Estimates, from a fitted model

Columns: ML-estimated lattice constant c [Å]; ML-estimated volume per atom V₀ [Å³]; ML-estimated thermal conductivity [W m⁻¹ K⁻¹]
PrLiO2 [R-3m]: 12.4, 13.0, 2.46
IrPt3 [P6_3/mmc, #194]: 6.3, 14.7, 47.6
LuFe0.8Mn0.2O3 [P63cm]: 12.3, 12.1, 4.80
YCe2 [P6_3/mmc, #194]: 11.2, 34, 8.5
BCl2H4O3PZn2 [R32, #155]: 14.0, 14.3, 1.41
Pr2Si2.34Al0.66O3.5N3.5 [P-42_1m, #113]: 5.3, 13.1, 3.22
ScSiIr [P6_3/mcm, #193]: 4.01, 15.7, 6.8
Rb2Zn3GeSb4 [I4/mmm, #139]: 13.1, 29, 1.18
Ag3Te2 [P-421m]: 5.8, 24, 1.13
LiIrS2 [P-3m1, #164]: 9.0, 15.8, 6.7
Al2Ga3 [P-3m1, #164]: 7.0, 18.1, 78
PdMoO2 [R-3m, #166]: 17.4, 11.9, 54
LuFePO [P4/nmm, #129]: 8.5, 14.3, 4.83
BaCrSnP2.98V0.02O12 [R-3, #148]: 18.8, 13.4, 2.73
Lu0.9Tm0.1ZrSb [I4/mmm]: 16.3, 24, 10.1
Sm0.8Y0.2 [R-3m, #166]: 23.1, 33, 7.9